None of the values below was calculated or measured; each is a machine-learned estimate of what the named method would yield. Some random noise has been added.

Question: For interstitial W next to interstitial Zn in diamond-cubic Ge (Fd-3m), what is the pair binding energy (positive = bound) for neutral pair from neutral constituents in ML-predicted hybrid DFT (HSE06)? Answer: 0.9 eV.
The ML-predicted hybrid DFT (HSE06) number for the binding energy Eb (neutral defects, positive if bound) of the Bi_Si–P_Si pair in β-Si3N4 is 1.8 eV.
Modelling a Si vacancy complexed with Re substituting for Ge in zinc-blende SiGe (ordered arrangement of the alloy atoms) with ML-predicted hybrid DFT (HSE06), one finds that the pair binding energy (neutral defects, positive = bound) is 2.2 eV.
The short answer is that the ML-predicted hybrid DFT (HSE06) pairing energy for neutral defects (positive if bound) for interstitial Li next to interstitial Ta in zinc-blende SiGe (F-43m, an ordered alloy) is 0.96 eV.
ML-predicted hybrid DFT (HSE06) | a nearest-neighbor Ni_Mo–Ag_i pair in 2H-molybdenum disulphide | E_bind for neutral defects (positive = bound) | 1.2 eV
In this work, the interface segregation energy for platinum at an interstitial site at the Si(111) face beneath a layer of VCoSi (remark: an idealized interface) at the ML-predicted DFT (r2SCAN) level is -2.4 eV.
For Ge on Si's site next to Se on Si's site in diamond cubic Si (Fd-3m), we find the ML-predicted hybrid DFT (HSE06) binding energy for neutral defects (positive if bound) to be about 0.5 eV.
The binding energy (positive if they attract) (between neutral defects) obtained with ML-predicted hybrid DFT (HSE06) for the Ag_{Si}–Br_{Si} complex in zinc-blende Si₀.₅Ge₀.₅ (F-43m, an ordered alloy) is 1.2 eV.
